These calculated values have been blurred a little, so none is exact.

In the case of a CdS₁₋ₓTeₓ (x = 0.75)/MgS₁₋ₓTeₓ (x = 0.875) heterostructure on a (110) Cd₀.₅Mg₀.₅Te substrate, the hole barrier from CdS₀.₂₅Te₀.₇₅ into MgS₀.₁₂₅Te₀.₈₇₅ from approximate HSE06 with spin–orbit coupling is about 0.4 eV.
Estimated hole barrier from In₀.₃₇₅Al₀.₆₂₅As₀.₅₆₂₅P₀.₄₃₇₅ into In₀.₂₅Al₀.₇₅P for an In₀.₃₇₅Al₀.₆₂₅As₀.₅₆₂₅P₀.₄₃₇₅/InₓAl₁₋ₓP (x = 0.25) heterostructure on a (001) GaAs substrate (approximate HSE06 with spin–orbit coupling): about 0.37 eV.
For reference, the approximate HSE06 with spin–orbit coupling hole barrier from In₀.₆₂₅Ga₀.₃₇₅As₀.₅₆₂₅P₀.₄₃₇₅ into In₀.₈₁₂₅Al₀.₁₈₇₅As₀.₂₅P₀.₇₅ for an In₀.₆₂₅Ga₀.₃₇₅As₀.₅₆₂₅P₀.₄₃₇₅/In₀.₈₁₂₅Al₀.₁₈₇₅As₀.₂₅P₀.₇₅ heterostructure on a (001) InP substrate is about 0.45 eV.
The table lists the approximate HSE06 with spin–orbit coupling hole barrier from Zn₀.₇₅Cd₀.₂₅S₀.₇₅Te₀.₂₅ into Hg₀.₅₆₂₅Zn₀.₁₂₅Mg₀.₃₁₂₅S₀.₈₇₅Se₀.₁₂₅ for Zn0.75Cd0.25S0.75Te0.25/Hg0.5625Zn0.125Mg0.3125S0.875Se0.125 on GaAs(001) as about 0.5 eV.
[approximate HSE06 with spin–orbit coupling] The hole barrier from In₀.₉₃₇₅Ga₀.₀₆₂₅As₀.₉₃₇₅P₀.₀₆₂₅ into In₀.₉₃₇₅Al₀.₀₆₂₅As₀.₄₃₇₅P₀.₅₆₂₅ for an In₀.₉₃₇₅Ga₀.₀₆₂₅As₀.₉₃₇₅P₀.₀₆₂₅/In₀.₉₃₇₅Al₀.₀₆₂₅As₀.₄₃₇₅P₀.₅₆₂₅ heterostructure on a (001) AlAs₀.₃₇₅Sb₀.₆₂₅ substrate is 0.4 eV.
At the approximate HSE06 with spin–orbit coupling level, the hole barrier from GaAs₀.₆₂₅P₀.₃₇₅ into ZnS₀.₀₆₂₅Se₀.₉₃₇₅ for a GaAs₁₋ₓPₓ (x = 0.375)/ZnS₁₋ₓSeₓ (x = 0.9375) heterostructure on a (110) Ge substrate is 0.83 eV.
If you need the hole barrier from GaSb into InAs for GaSb/InAs on AlAs0.1875Sb0.8125(001), approximate HSE06 with spin–orbit coupling gives about 0.50 eV.
We consider a GaAs₁₋ₓSbₓ (x = 0.9375)/AlSb heterostructure on a (110) InAs substrate, for which the approximate HSE06 with spin–orbit coupling hole barrier from GaAs₀.₀₆₂₅Sb₀.₉₃₇₅ into AlSb is 0.26 eV.
The approximate HSE06 with spin–orbit coupling hole barrier from In₀.₁₂₅Ga₀.₈₇₅Sb into AlAs₀.₂₅Sb₀.₇₅ for an InₓGa₁₋ₓSb (x = 0.125)/AlAs₁₋ₓSbₓ (x = 0.75) heterostructure on a (001) AlAs₀.₂₅Sb₀.₇₅ substrate is 0.89 eV.
In the case of MgS/Zn0.25Mg0.75S on GaAs(001), the hole barrier from MgS into Zn₀.₂₅Mg₀.₇₅S from approximate HSE06 with spin–orbit coupling is about -0.17 eV.
Based on approximate HSE06 with spin–orbit coupling, the hole barrier from Cd₀.₄₃₇₅Mg₀.₅₆₂₅S into In₀.₁₈₇₅Al₀.₆₈₇₅Ga₀.₁₂₅P for a CdₓMg₁₋ₓS (x = 0.4375)/In₀.₁₈₇₅Al₀.₆₈₇₅Ga₀.₁₂₅P heterostructure on a (110) Ge substrate is estimated at -1.3 eV.
Checked the approximate HSE06 with spin–orbit coupling hole barrier from GaAs₀.₃₇₅Sb₀.₆₂₅ into In₀.₂₅Al₀.₇₅As₀.₆₈₇₅Sb₀.₃₁₂₅ for a GaAs₁₋ₓSbₓ (x = 0.625)/In₀.₂₅Al₀.₇₅As₀.₆₈₇₅Sb₀.₃₁₂₅ heterostructure on a (001) InAs₀.₁₂₅P₀.₈₇₅ substrate and got 0.52 eV.
The hole barrier from Al₀.₆₂₅Ga₀.₃₇₅As₀.₁₂₅Sb₀.₈₇₅ into AlSb obtained with approximate HSE06 with spin–orbit coupling for Al0.625Ga0.375As0.125Sb0.875/AlSb on GaSb(001) is 0.2 eV.
The hole barrier from Hg₀.₃₁₂₅Mg₀.₆₈₇₅S₀.₆₂₅Te₀.₃₇₅ into Al₀.₃₇₅Ga₀.₆₂₅Sb obtained with approximate HSE06 with spin–orbit coupling for Hg0.3125Mg0.6875S0.625Te0.375/Al0.375Ga0.625Sb on GaSb(110) is about -1.38 eV.
Here the hole barrier from AlP into Al₀.₁₂₅Ga₀.₈₇₅P for an AlP/AlₓGa₁₋ₓP (x = 0.125) heterostructure on a (001) Al₀.₇₅Ga₀.₂₅P substrate is given by approximate HSE06 with spin–orbit coupling as -0.4 eV.
The approximate HSE06 with spin–orbit coupling functional places the hole barrier from Al₀.₉₃₇₅Ga₀.₀₆₂₅Sb into InAs for an AlₓGa₁₋ₓSb (x = 0.9375)/InAs heterostructure on a (001) Al₀.₉₃₇₅Ga₀.₀₆₂₅Sb substrate at 0.36 eV.
Checked the approximate HSE06 with spin–orbit coupling hole barrier from Cd₀.₇₅Mg₀.₂₅S₀.₅₆₂₅Te₀.₄₃₇₅ into Hg₀.₆₈₇₅Cd₀.₃₁₂₅S₀.₅₆₂₅Se₀.₄₃₇₅ for a Cd₀.₇₅Mg₀.₂₅S₀.₅₆₂₅Te₀.₄₃₇₅/Hg₀.₆₈₇₅Cd₀.₃₁₂₅S₀.₅₆₂₅Se₀.₄₃₇₅ heterostructure on a (001) CdS₀.₅₆₂₅Se₀.₄₃₇₅ substrate and got about 0.16 eV.
